Estimated by a model fitted to DFT

Compound & Functional & Remark & Result \\
\hline
Pm-3m LaMg(110) on Pnma HfSi(001) & ML-predicted r2SCAN+rVV10 & - & interface separation energy 2.21 J/m2 \\
Nb$_2$C(0001) (anti-CdI2 type) with an Al(111) overlayer & ML-predicted r2SCAN+rVV10 & this method has passed no lab check, and failed one on pairs that react & work of interfacial separation per unit area 3.94 J/m2 \\
rhombohedral Bi$_2$Te$_3$(0001) on a cubic AlP(111)B substrate & ML-predicted r2SCAN+rVV10 & - & interface separation energy 0.37 J/m2 \\
V-terminated SrVO$_3$(001) (cubic perovskite type) with a Ti(0001) overlayer & ML-predicted r2SCAN+rVV10 & this method has passed no lab check, and failed one on pairs that react & work of interfacial separation per unit area 3.99 J/m2 \\